Estimates, from a fitted model

# ML-estimated Debye θ [K]; ML-estimated heat conductivity [W/mK]; ML-estimated highest phonon frequency [cm⁻¹]; ML-estimated enthalpy of formation from the elements [eV per atom]
Fe2.64GeSe0.03Te1.97 | 220, 5.4, 300, -0.15
Cr2 K1 O3 | 491, 5.3, 610, -2.16
Ba1 P2 Pt2 | 249, 14, 360, -0.93
hexagonal Pr1 Rh1 Sn3 (P63/mmc) | 231, 15, 220, -0.72
Cu1 La1 O1 P1 | 346, 2.9, 430, -2.01
Ca3 Fe2 Sn4 Zn2 | 268, 2.0, 260, -0.41
TaFe1.23Sb0.04Te2.96 | 180, 1.7, 250, -0.31
Cr2Si | 678, 9, 450, -0.28
S1 Se3 Ti5 | 366, 2.2, 370, -1.25
BaMnGe2O6 | 373, 2.4, 880, -2.31
Li3 Pb2 Tb1 | 210, 15, 320, -0.52
Mg9Co10Cu | 425, 34, 340, -0.02
In1 K1 O2 | 415, 5.9, 480, -1.87